ML-r²SCAN predicts that orthorhombic KCuCO3 (#64) has an energy separation to the next valence band of the same spin of 0.013 eV.

ML-r2SCAN+U predicts that tetragonal LiCrTiO4 (lithium chromium titanate) (#91) has an energy separation to the next valence band of the same spin of 0.000 eV.

ML-r2SCAN+U gives Mn9Fe2Co4O24 (P63mc) an energy separation to the next valence band of the same spin of 0.004 eV.

ML-r²SCAN predicts that CsRbBi2Mo4O16 (P2/c) has an energy separation to the next valence band of the same spin of 0.006 eV.

ML-r²SCAN predicts that tetragonal Ba2Ge2Cu2TaO8Cl (#123) has an energy separation to the next valence band of the same spin of 0.021 eV.

ML-r2SCAN+U predicts that RbLiUCl6 (P312) has an energy separation to the next valence band of the same spin of 0.010 eV.

ML-r2SCAN+U gives monoclinic Zn(VO)2(PO4)2 (#5) an energy separation to the next valence band of the same spin of 0.058 eV.

ML-r2SCAN+U predicts that monoclinic Cs2UBr4Cl2 (#12) has an energy separation to the next valence band of the same spin of 0.065 eV.